- orthorhombic Ca3GeO (001)/tetragonal CuBSe2 (101) stack, fit 2: ML-r2SCAN+rVV10 with HSE06 band edges valence band offset of Ca3GeO with respect to CuBSe2 1.38 eV
- Tb3CuSiS7 [P6_3]: ML-DFT-HSE06 high-frequency dielectric constant 6.47